These calculated values have been blurred a little, so none is exact.

The table lists the approximate r2SCAN metastable transition level above valence band (0/-1) for C replacing O in rutile stannic oxide (#136) as about 1.2 eV.
At the approximate r2SCAN level, the shift of the band offsets (In0.25Ga0.75As less GaAs) for N replacing As at the interface between In0.25Ga0.75As and the GaAs(001) substrate (0.78·10¹⁴ at./cm²) is 0.00 eV.
Entry for B on C's site next to a vacancy of C in 4H-SiC (P63mc): approximate HSE06 binding energy (positive if they attract) (between neutral defects) = about 1.9 eV.
The approximate r2SCAN binding energy (positive if they attract) (C_N(0) + Mn_Ga(+1) → C_N–Mn_Ga(+1)) for the Mn-C pair (Mn_Ga–C_N) in hexagonal gallium(III) nitride is 1.4 eV.
We report the approximate HSE06 metastable transition level below conduction band (-2/-3) for the vacancy-F pair (V_Hf–F_O) in m-hafnium dioxide as 4.53 eV.
For vacancy-assisted diffusion of substitutional Sn on Pt sites in fcc platinum (#225), the solute-vacancy binding energy (positive if they attract) expected from approximate r2SCAN is 0.2 eV.
We consider Al on Zr's site next to Si on Zr's site in monoclinic ZrO2 (P21/c), for which the approximate HSE06 binding energy (positive if they attract) (Fermi level at mid-gap) is 1.06 eV.
